ML estimates for materials that may not exist:

* amorphous Si45Na35Sr20 oxide: ML-r2SCAN (remark: a learned potential made the glass) static dielectric constant 7.5